* La4Si2PO8Cl (Pnma): ML-r2SCAN+rVV10 hole effective mass 1.93 m₀